Al₃C₃Sc (P6₃/mmc), Zr_{Sc} defect by ML-r2SCAN with HSE06 band edges (remark: further charges may be stable) → trap level Et − Ev (0/+) 0.72 eV